Estimates for ideal, clean interfaces

| crystal | functional | remark | work of separation [J/m²] |
|---|---|---|---|
| Fm-3m PbSe(100) on Fm-3m CdO(100) | surrogate r²SCAN+rVV10 | - | 0.75 |
| R-3m Y2C (0001) with an I4/mmm Pt2Si (112) overlayer | surrogate r²SCAN+rVV10 | - | 3.48 |
| I-42d CuAlSe2 (101) with a P6222 TaGe2 (10-10) overlayer | surrogate r²SCAN+rVV10 | this method failed a lab check: work of separation | 1.35 |
| Pnma ThS2 (001) with a C2221 Y3TaO7 (110) overlayer | surrogate r²SCAN+rVV10 | - | 1.6 |
| P63/mmc Ti2GaN (10-11) with a Pnma IrSi (011) overlayer | surrogate r²SCAN+rVV10 | - | 3.1 |
| C2/m Lu2Si2O7 (110) with a R-3m PtTe (0001) overlayer | surrogate r²SCAN+rVV10 | this method failed a lab check: work of separation | 0.47 |
| Im-3m Na (100) with a Fd-3m YPt2 (100) overlayer | surrogate r²SCAN+rVV10 | - | 1.35 |
| R-3c NaNO3 (10-14) with a P4/mmm Ca3BN3 (110) overlayer | surrogate r²SCAN+rVV10 | - | 0.71 |
| I4/mcm Ni2B (110) with a Pmmn Cu3Al (021) overlayer | surrogate r²SCAN+rVV10 | - | 3.75 |
| Fddd RuGa2 (001) with a R-3c TeO3 (11-20) overlayer | surrogate r²SCAN+rVV10 | - | 3.37 |
| P4/mbm Nb3B2 (100) with an Ibam V6Si5 (011) overlayer | surrogate r²SCAN+rVV10 | - | 4.17 |
| P42/mnm MgF2 (101) with a P63/mmc Tb (10-10) overlayer | surrogate r²SCAN+rVV10 | this method failed a lab check: work of separation | 0.79 |
| Fd-3m YNi2 (111) with a Cmcm YGe (010) overlayer | surrogate r²SCAN+rVV10 | - | 2.56 |
| P42/ncm AuI (001) with a Pm-3m BaSnO3 (110) overlayer | surrogate r²SCAN+rVV10 | - | 0.36 |
| Fm-3m Cu(111) on P4/nmm HfSiS(001) | surrogate r²SCAN+rVV10 | - | 1.09 |
| Pm-3m NdZn (100) with a Fm-3m ScS (100) overlayer | surrogate r²SCAN+rVV10 | - | 1.7 |
| I4/m CsAgO (110) with a R-3m Bi2Te3 (0001) overlayer | surrogate r²SCAN+rVV10 | - | 0.29 |
| I-42d AgGaS2 (101) with a Pmn21 Cu2MgSiSe4 (010) overlayer | surrogate r²SCAN+rVV10 | - | 0.38 |
| Cmmm BiTi8O7(010) on P63/mmc Hf(0001) | surrogate r²SCAN+rVV10 | - | 2.87 |
| Fd-3m ZrMo2(110) on Pm-3m RuAl(110) | surrogate r²SCAN+rVV10 | - | 4.59 |
| I41/a BaMoO4 (112) with a Pnma Ir2Si (100) overlayer | surrogate r²SCAN+rVV10 | this method failed a lab check: work of separation | 1.06 |
| P21/m Ir4Si5(100) on R-3m GaGeTe(0001) | surrogate r²SCAN+rVV10 | this method failed a lab check: work of separation | 0.5 |
| Cmcm ZrSi2(010) on Fd-3m ZnCr2O4(100) | surrogate r²SCAN+rVV10 | this method failed a lab check: work of separation | 2.96 |
| TiN(001) on N-ended Ta2N(11−21) (ε-Fe2N structure) | surrogate r²SCAN+rVV10 | this method has passed no lab check, and failed one on pairs that react | 1.68 |